Calculated results with some random noise added

approximate HSE predicts that the Si-O pair (SiAl–OAs) in zinc-blende AlAs has a binding energy (positive if they attract) (O_As(0) + Si_Al(+1) → O_As–Si_Al(+1)) of 0.6 eV.

approximate HSE predicts that the H-vacancy pair (H_{i}–V_{Si}) in low quartz (SiO2) (remark: v_Si–H_i(-1) may not be converged) has a transition level below conduction band (0/-1) of 4.49 eV.

approximate r²SCAN predicts that Be migration by the vacancy mechanism in ZnSe (space group F-43m) (zinc-blende, on Zn's site, paired with a vacancy of Zn, charge -2) has a migration barrier (in all three dimensions) of 0.95 eV.

approximate HSE gives the O-C pair (O_{i}–C_{Al}) in alpha-Al2O3 a transition level above valence band (+2/+1) of 1.92 eV.